# ML estimates for possibly hypothetical materials (not simulated directly)

Within ML-DFT (r2SCAN), the (221) surface of NbTc2O6 (P42/mnm) is found to have a work function of 5.0 eV.